Estimates, from a fitted model

# ML-estimated elastic constant C11 [gigapascals]; ML-estimated bulk modulus B [GPa]; ML-estimated melting temperature [K]
Ni0.89Au0.11: 260, 190, 1600
cubic MnCu2Si (space group Fm-3m): 150, 130, 1200
GdRh3B4O12: 350, 180, 1600
CuLa: 65, 47, 970
C1.2Co2.8: 320, 240, 1300
KLiCSeO6: 69, 31, 800
Sn3O8: 240, 120, 1300
Al0.3Sc0.7N: 400, 200, 2500
CsNa3Cr2O8: 64, 33, 1000
Yb2I3Br3: 33, 15, 980
Ca3TiBe1.95Mg0.05Si2As6S20: 55, 33, 960
NaCdF3: 120, 57, 1100
Ti0.44V0.56: 160, 130, 1600
CsCa2Pb2Cl9: 34, 19, 860
CuSeO2: 69, 44, 760
CaMg3Te4: 67, 40, 1500
hexagonal Mg0.957Si0.043 (space group P6_3/mmc): 66, 38, 860
CsMgBr3: 28, 15, 810
tetragonal TmS2B2C (space group I4/mmm): 240, 90, 1800
Co0.0515Zr0.9785Se2: 110, 37, 1600
Sr4Cu6Ge6Cl2O21: 150, 77, 1500
CsRbCl2: 37, 17, 890
MgPd0.05Ag0.95: 90, 67, 1000
Al0.42Pt3.58 (space group Pm-3m): 350, 280, 1800